Machine-learning estimates, not calculations

{"formula": "rhombohedral yttrium oxyfluoride", "case": "diffusion of Y-site P via Y vacancies, q = -1", "xc": "estimated r2SCAN", "migration barrier [eV]": 3.2}
{"formula": "HfO2", "sg": "Pca21", "case": "W migration by the interstitial mechanism, polar orthorhombic, charge 0", "xc": "surrogate r2SCAN", "migration barrier [eV]": 2.37}
{"formula": "rutile titanium dioxide", "case": "Se hopping between interstitial positions, q = +2", "xc": "ML-predicted r2SCAN", "migration barrier [eV]": 1.06}
{"formula": "GaSb (gallium antimonide)", "case": "Be hopping between interstitial positions, q = 0", "xc": "ML-HSE06", "migration barrier [eV]": 0.73}
{"formula": "CdTe (cadmium telluride)", "case": "diffusion of Cd-site Nb via Cd vacancies, q = -2", "xc": "estimated r2SCAN", "migration barrier [eV]": 1.45}
{"formula": "tetragonal strontium titanate", "case": "diffusion of O-site Si via O vacancies, q = 0", "xc": "ML-estimated HSE06", "migration barrier [eV]": 1.74}
{"formula": "4H-silicon carbide", "case": "diffusion of C-site Ti via C vacancies, q = -2", "xc": "ML-HSE06", "migration barrier [eV]": 4.41}
{"formula": "InGaAs2", "sg": "P-4m2", "case": "Cd migration by the interstitial mechanism, ordered zinc-blende, charge +2", "xc": "ML-predicted r2SCAN", "migration barrier [eV]": 0.73}
{"formula": "BN", "sg": "F-43m", "case": "Al migration by the interstitial mechanism, zinc-blende, charge -1", "xc": "ML-HSE06", "migration barrier [eV]": 2.74}
{"formula": "ZnSe (zinc selenide)", "case": "Sb hopping between interstitial positions, q = 0", "xc": "ML-predicted r2SCAN", "migration barrier [eV]": 0.62}
{"formula": "C54 titanium disilicide", "case": "diffusion of Ti-site Bi via Ti vacancies", "xc": "surrogate r2SCAN", "migration barrier [eV]": 4.17}
{"formula": "Cu (copper)", "case": "diffusion of Cu-site H via Cu vacancies", "xc": "estimated r2SCAN", "migration barrier [eV]": 0.58}
{"formula": "fluorite-type cobalt disilicide", "case": "diffusion of Si-site Mg via Si vacancies", "xc": "ML-r2SCAN", "migration barrier [eV]": 1.97}
{"formula": "tetragonal zirconia", "case": "Cu hopping between interstitial positions, q = 0", "xc": "ML-HSE06", "migration barrier [eV]": 1.47}
{"formula": "α-quartz silica", "case": "H hopping between interstitial positions, q = -1", "xc": "ML-r2SCAN", "migration barrier [eV]": 0.74}
{"formula": "cuprite cuprous oxide", "case": "Br hopping between interstitial positions, q = +3", "xc": "estimated r2SCAN", "migration barrier [eV]": 0.8}
{"formula": "bixbyite yttrium oxide", "case": "Ge hopping between interstitial positions, q = +2", "xc": "ML-predicted r2SCAN", "migration barrier [eV]": 1.45}
{"formula": "fluorite-type calcium fluoride", "case": "Pt hopping between interstitial positions, q = +2", "xc": "surrogate r2SCAN", "migration barrier [eV]": 2.09}
{"formula": "GeO2", "sg": "P3121", "case": "Cr migration by the interstitial mechanism, α-quartz, charge +1", "xc": "surrogate r2SCAN", "migration barrier [eV]": 0.37}
{"formula": "WSe2", "sg": "P63/mmc", "case": "Zr migration by the interstitial mechanism, bulk 2H, charge +4", "xc": "ML-predicted r2SCAN", "migration barrier [eV]": 1.59}
{"formula": "Y3Al5O12", "sg": "Ia-3d", "case": "C migration by the interstitial mechanism, garnet, charge +4", "xc": "ML-estimated r2SCAN", "migration barrier [eV]": 1.43}
{"formula": "zircon-type ZrSiO4", "case": "Re hopping between interstitial positions, q = +2", "xc": "ML-estimated r2SCAN", "migration barrier [eV]": 0.96}
{"formula": "MoS2", "sg": "P63/mmc", "case": "H migration by the interstitial mechanism, bulk 2H, charge -1", "xc": "estimated r2SCAN", "migration barrier [eV]": 0.53}
{"formula": "Ge (germanium)", "case": "Hf hopping between interstitial positions, q = +4", "xc": "surrogate HSE06", "migration barrier [eV]": 1.63}
{"formula": "β-silicon nitride", "case": "S hopping between interstitial positions, q = +2", "xc": "estimated HSE06", "migration barrier [eV]": 0.64}
{"formula": "Si (silicon)", "case": "Cd hopping between interstitial positions, q = +2", "xc": "surrogate r2SCAN", "migration barrier [eV]": 0.57}
{"formula": "rutile tin dioxide", "case": "I hopping between interstitial positions, q = +1", "xc": "estimated HSE06", "migration barrier [eV]": 0.74}
{"formula": "Ag", "sg": "Fm-3m", "case": "Mg migration by the vacancy mechanism, fcc, on Ag's site, paired with a vacancy of Ag", "xc": "surrogate r2SCAN", "migration barrier [eV]": 0.72}
{"formula": "TaN", "sg": "P-6m2", "case": "Se migration by the vacancy mechanism, WC-type, on N's site, paired with a vacancy of N", "xc": "ML-predicted r2SCAN", "migration barrier [eV]": 5.18}
{"formula": "zinc-blende ZnS", "case": "Be hopping between interstitial positions, q = 0", "xc": "ML-estimated r2SCAN", "migration barrier [eV]": 0.93}
{"formula": "bixbyite indium oxide", "case": "diffusion of In-site Cu via In vacancies, q = -4", "xc": "estimated r2SCAN", "migration barrier [eV]": 1.91}
{"formula": "wurtzite beryllium oxide", "case": "diffusion of Be-site W via Be vacancies, q = -2", "xc": "estimated r2SCAN", "migration barrier [eV]": 2.53}